# Output of a DFT surrogate for known or invented materials

Crystal	Space group	System	Method	Remark	Result
In1 P1	F4̄3m	magnesium atom occupying an indium lattice site (MgIn)	an ML model of the study of a defect (r2SCAN+rVV10, against HSE06's band edges)	further charges may be stable	defect formation energy (DFE) with EF at the center of the band gap, under defect-favoring growth conditions 0.47 eV
In3 La1	Pm3̄m	-	ML-r2SCAN meta-GGA	-	shear elastic modulus 30.6 GPa
RuOF2	Immm	-	ML-HSE06 hybrid DFT	-	predicted VBM–CBM gap 1.56 eV
Ga(010) in contact with Cu₂O(111)	-	-	ML-r2SCAN+rVV10	this method failed a lab check	ideal work of separation (W_sep) 1.73 J/m^2
C2 Cu1 La1 Zr1	Pm	-	ML-r2SCAN meta-GGA	-	formation energy -0.36 eV/atom
a-MgO–Ga₂O₃ (68.4 mol% MgO, 31.6 mol% Ga₂O₃)	-	-	ML-r2SCAN with HSE06's shift	a learned potential made the glass; this method failed a lab check	predicted Tauc bandgap Eg 3.63 eV
O4 Pd1 Ti1	Cmmm	-	ML-r2SCAN meta-GGA	-	bulk modulus B 233 GPa
Al2 Li1 N1 O5 Pr2	Cm	-	ML-r2SCAN meta-GGA	-	CBM effective mass 0.73 m_e
In1 Lu3 Te6	R3m	neutral tellurium vacancy defect (VTe), Te-rich limit	ML-r2SCAN+rVV10	-	E_form 2.02 eV
Y6Mg20Cu6Bi4Sb17	P-1	-	ML-r2SCAN+rVV10	-	formation energy -0.58 eV/atom
trirutile-type LiNbMoO₆	-	-	ML-r2SCAN meta-GGA	-	formation energy -2.47 eV/atom
YZrPtCu	F-43m	-	ML-r2SCAN meta-GGA	-	shear elastic modulus 32.9 GPa
Li2Ba4(O2)5	P21/c	-	ML-r2SCAN meta-GGA	-	shear elastic modulus 29.7 GPa
KBrO₃(112̄0)/NaInSe₂(112̄0) heterostructure	-	-	ML-r2SCAN+rVV10 with HSE06 band edges	-	VBO (KBrO₃ − NaInSe₂) -2.10 eV
Mg7 N29 Pm1 W7 Zn14	Cm	calculated at 300 K	ML-r2SCAN meta-GGA	-	isotopically pure lattice thermal conductivity 16.2 W/m-K
Ni₃Ti gate on a-ZrO₂	-	-	ML-r2SCAN meta-GGA	a learned potential made the glass	unrelaxed W_sep 2.80 J/m^2